Surrogate-model predictions

- I4/mcm Ta2Ni (101)/P4/nmm LaCuOS (101) stack: ML-r²SCAN+rVV10 (remark: this method failed a lab check: work of separation) work per unit area to separate the interface into two free surfaces 2.6 J/m2
- I4/mcm Nb5Ge3 (110)/Fm-3m La (110) stack: ML-r²SCAN+rVV10 work per unit area to separate the interface into two free surfaces 2.8 J/m2
- P6/mmm ScB2 (0001)/Fm-3m Pd (100) stack: ML-r²SCAN+rVV10 work per unit area to separate the interface into two free surfaces 5.4 J/m2
- Pd (111) deposited on Zr-terminated orthorhombic perovskite-structured SrZrO3 (010): ML-r²SCAN+rVV10 (remark: this method failed a lab check: a work of adhesion's change between two substrates) reversible work per unit area to separate the interface into two free surfaces 1.4 J/m2